Calculated results with some random noise added

| formula | space group | case | theory | result |
|---|---|---|---|---|
| monoclinic hafnium dioxide | - | Oᵢ–Si_Hf | approximate HSE06 | (+/2+) charge transition level above the VBM 0.48 eV |
| 4H-carborundum | P6₃mc | Si_C–Sc_Si | approximate HSE06 | binding energy of the complex (energy released on pairing) for E_F at the CBM -0.24 eV |
| wurtzite gallium(III) nitride | - | v_N–Zn_Ga | approximate HSE06 | (0/2+) charge transition level above the VBM 1.02 eV |
| α-aluminium oxide | R-3c | Ti_Al–F_O | approximate HSE06 | (+/2+) charge transition level above the VBM 3.86 eV |